Rough figures, taken from calculations and perturbed at random.

Here the upper bound to the energy barrier for migration in three dimensions for Ar_i diffusion in wurtzite zinc monoxide (net charge 0) is given by approximate r2SCAN meta-GGA as 0.6 eV.
We report the approximate r2SCAN meta-GGA upper bound to the energy barrier for migration in three dimensions for O_i diffusion in bulk 2H-moly disulfide (net charge 0) as 3.31 eV.
With approximate r2SCAN meta-GGA, the upper bound to the energy barrier for migration in three dimensions for Zr_i diffusion in α-quartz silicon(IV) oxide (doubly positive, unpaired electrons: 2) is about 1.49 eV.
Method: approximate r2SCAN meta-GGA; property: upper bound to the energy barrier for migration in three dimensions; structure: vacancy-mediated zinc diffusion on the gallium sublattice in wurtzite gallium mononitride (net charge -4) (remark: The guest and the vacancy have formal charges of one sign, so they may repel, and be kept together only by the definition); value: 2.39 eV.
